Crystal; Space group; Case; Method; Remark; Result
LaMg2Sn2; I4/mmm, tetragonal; -; ML-hybrid DFT (HSE06); -; estimated bandgap energy 0.0 eV
LaScO3 (100) with a Cu15Si4 (110) overlayer; -; -; ML-r²SCAN+rVV10 with HSE06 band edges; this method failed a lab check; Ec − EF at the interface 2.4 eV
calcium sulphate; Cmcm, orthorhombic; Li-for-Ca substitution, optimal growth conditions for forming the defect; ML-r²SCAN with HSE06 band edges; further charges may be stable; formation energy for EF in the middle of the band gap -0.9 eV
ThIrAlH2(10-12); P6_3/mmc, hexagonal; -; ML-DFT (r2SCAN); -; E_vac − EF 3.7 eV
Rb4Sc2V2CoSi2O15; P-1, triclinic; -; ML-r²SCAN+U; -; estimated bandgap energy 2.8 eV
LuOsH5; Cmcm, orthorhombic; -; ML-HSE06+D3; without LO-TO splitting; highest phonon wavenumber at q = 0 (without LO–TO splitting) 2222 1/cm
strontium carbonate; C2/c, monoclinic; Li-for-Sr substitution; ML-hybrid DFT (HSE06); further charges may be stable; (0/−) thermodynamic transition level above the valence band edge 0.9 eV
CsAuCl3; I4/mmm, tetragonal; -; ML-hybrid DFT (HSE06); -; high-frequency dielectric constant 7.8
Cr3Si contact on 4H-SiC (0001); -; -; ML-r²SCAN with HSE06 band edges; this method failed a lab check; Ec − EF at the interface 1.2 eV
LaScTiPt2; I-4m2, tetragonal; -; ML-DFT (r2SCAN); -; bulk modulus 112 GPa
TiNiIrGa(110); I-4m2, tetragonal; -; ML-DFT (r2SCAN); -; E_surf 2.1 J m⁻²
LuNi2Cu2Al; Cmmm, orthorhombic; -; ML-DFT (r2SCAN); -; bulk resistivity at room temperature 10 μΩ-cm